Surrogate-model predictions

Crystal  Symmetry  System  Method  Remark  Result
gallium(III) nitride  -  complex formed by yttrium substituting for gallium and calcium substituting for gallium  ML-predicted HSE06  -  pair binding energy (Ca_Ga[0] + Y_Ga[0] → (Ca_Ga–Y_Ga)[0], > 0 is attractive) -0.01 eV
gallium(III) arsenide  -  complex formed by the oxygen interstitial and molybdenum substituting for gallium  estimated HSE06  shallow levels aren't counted  E(2+/+) - E_VBM 0.13 eV
elemental silicon  -  complex formed by the nitrogen interstitial and the copper interstitial  ML-estimated HSE06  shallow levels aren't counted  E(2+/+) - E_VBM 0.01 eV
monoclinic hafnium dioxide  P2₁/c  complex formed by the nickel interstitial and sulfur substituting for oxygen  surrogate HSE06  shallow levels aren't counted  E(-/2-) - E_VBM 5.35 eV
monoclinic zirconium oxide  -  migration of the vanadium interstitial, q=+2  ML-r²SCAN  -  migration barrier 2.77 eV
3C-carborundum  -  diffusion of the Zr_Si-V_Si complex, q=0  estimated r²SCAN  -  migration barrier 5.09 eV
alpha-quartz silicon dioxide  P3₂21  complex formed by the carbon interstitial and phosphorus substituting for silicon  ML-HSE06  -  pair binding energy (E_F = E_v + E_g/2, > 0 is attractive) 0.7 eV
theta-aluminium oxide  -  complex formed by tantalum substituting for aluminum and hafnium substituting for aluminum  ML-estimated HSE06  -  pair binding energy (neutral defects, > 0 is attractive) 1.14 eV
bixbyite indium sesquioxide  Ia-3  complex formed by titanium substituting for indium and beryllium substituting for indium  ML-estimated HSE06  shallow levels aren't counted  E(2+/+) - E_VBM 0.64 eV
MgO  Fm-3m  Cd on Mg's site next to N on O's site  ML-predicted HSE06  shallow levels aren't counted  E_CBM - E(0/-) 4.1 eV
diamond-cubic carbon  -  migration of the selenium interstitial, q=0  ML-estimated r²SCAN  -  migration barrier 5.2 eV